Machine-learning estimates, not calculations

ML-r2SCAN+rVV10 run on I4/mmm TaNi2(001) on Pmn21 Cu2ZnSiS4(110) (remark: this method failed a lab check: work of separation) finished: interfacial work of separation = 2.05 J m⁻²
ML-r2SCAN+rVV10 run on CsCl-type SmRh(110)/cubic ZnGa2O4(100) (remark: this method failed a lab check: work of separation) finished: interfacial work of separation = 3.05 J m⁻²
ML-r2SCAN+rVV10 run on hcp Tl(0001)/cubic AlP(110) (remark: this method failed a lab check: work of separation) finished: interfacial work of separation = 0.52 J m⁻²
ML-r2SCAN+rVV10 run on hexagonal ZrNi3(0001)/cubic GaSb(100) (remark: this method failed a lab check: work of separation) finished: interfacial work of separation = 2.49 J m⁻²
ML-r2SCAN+rVV10 run on P63/mmc Ta3AlC2(0001) on P6/mmm YbSi2(10-11) finished: interfacial work of separation = 3.62 J m⁻²
ML-r2SCAN+rVV10 run on rhombohedral ZnPtF6(01-12)/antiperovskite K3OI(110) finished: interfacial work of separation = 0.94 J m⁻²
ML-r2SCAN+rVV10 run on antifluorite Rh2P(110)/orthorhombic SiS2(100) (remark: this method failed a lab check: work of separation) finished: interfacial work of separation = 0.43 J m⁻²
ML-r2SCAN+rVV10 run on C2/m TaSb2(001) on P63/m Ti3Se4(10-10) finished: interfacial work of separation = 2.31 J m⁻²
ML-r2SCAN+rVV10 run on SiO2(101) [I-42d]/rhombohedral GaF3(0001) finished: interfacial work of separation = 2.75 J m⁻²
ML-r2SCAN+rVV10 run on Ir(111) on VB(101) (CrB structure) (remark: this method has passed no lab check, and failed one on pairs that react) finished: interfacial work of separation = 4.65 J m⁻²
ML-r2SCAN+rVV10 run on cubic Si(110)/trigonal Ag2BaS2(0001) finished: interfacial work of separation = 1.18 J m⁻²
ML-r2SCAN+rVV10 run on 1T'-MoTe2(001)/hexagonal MnSb(10-11) finished: interfacial work of separation = 0.74 J m⁻²
ML-r2SCAN+rVV10 run on orthorhombic Pd2B(101)/rhombohedral RbLuO2(0001) (remark: this method failed a lab check: work of separation) finished: interfacial work of separation = 0.56 J m⁻²
ML-r2SCAN+rVV10 run on tetragonal CdAs2(110)/trirutile Bi2MgO6(101) finished: interfacial work of separation = 2.36 J m⁻²
ML-r2SCAN+rVV10 run on rhombohedral PtTe(0001)/cubic DyH2(111) finished: interfacial work of separation = 1.33 J m⁻²
ML-r2SCAN+rVV10 run on fcc Cu(110)/tetragonal Li2CN2(100) (remark: this method failed a lab check: work of separation) finished: interfacial work of separation = 0.85 J m⁻²
ML-r2SCAN+rVV10 run on F-43m BeTe(111)B on P-3m1 CaI2(0001) finished: interfacial work of separation = 0.12 J m⁻²
ML-r2SCAN+rVV10 run on trigonal Ho2O2Se(01-11)/rhombohedral InF3(01-12) finished: interfacial work of separation = 1.31 J m⁻²
ML-r2SCAN+rVV10 run on P-3m1 Ta2C(0001) on P42/mnm ZnF2(100) (remark: this method failed a lab check: work of separation) finished: interfacial work of separation = 2.49 J m⁻²
ML-r2SCAN+rVV10 run on Cr(110) on ZnF2(110) (rutile structure) (remark: this method failed a lab check: a work of adhesion's change between two substrates) finished: interfacial work of separation = 1.17 J m⁻²
ML-r2SCAN+rVV10 run on P42/nmc ZrO2(100) on Pna21 ZnGeN2(010) finished: interfacial work of separation = 1.64 J m⁻²
ML-r2SCAN+rVV10 run on hexagonal Zr5Al3C(0001)/cubic ZnSe(111)B (remark: this method failed a lab check: work of separation) finished: interfacial work of separation = 2.13 J m⁻²
ML-r2SCAN+rVV10 run on C2/c Bi2Se3O10(100) on P63mc MgTe(11-20) finished: interfacial work of separation = 0.53 J m⁻²
ML-r2SCAN+rVV10 run on cubic TiW(100) [bcc (100)]/C49 ZrSi2(010) finished: interfacial work of separation = 4.43 J m⁻²
ML-r2SCAN+rVV10 run on monoclinic TaSb2(001)/monoclinic ZnSiO3(100) (remark: this method failed a lab check: work of separation) finished: interfacial work of separation = 2.05 J m⁻²
ML-r2SCAN+rVV10 run on Pm-3m TiIr3(111) on P-31m PbSb2O6(11-20) (remark: this method failed a lab check: work of separation) finished: interfacial work of separation = 2.6 J m⁻²
ML-r2SCAN+rVV10 run on hexagonal Zr5Ge3(0001)/tetragonal WSi2(110) finished: interfacial work of separation = 3.53 J m⁻²
ML-r2SCAN+rVV10 run on 413 MAX phase AlTi4N3(0001)/orthorhombic Ru4Si3(001) finished: interfacial work of separation = 5.11 J m⁻²
ML-r2SCAN+rVV10 run on hexagonal NdGa2(10-12)/cubic LaSe(100) finished: interfacial work of separation = 1.48 J m⁻²
ML-r2SCAN+rVV10 run on orthorhombic FeAl6(001)/tetragonal CrO2(110) finished: interfacial work of separation = 3 J m⁻²
ML-r2SCAN+rVV10 run on orthorhombic NiSi(011)/tetragonal CuAu(110) finished: interfacial work of separation = 2.72 J m⁻²
ML-r2SCAN+rVV10 run on cubic LaTe(100)/anti-Ruddlesden-Popper Ca4P2O(001) (remark: this method failed a lab check: work of separation) finished: interfacial work of separation = 1.2 J m⁻²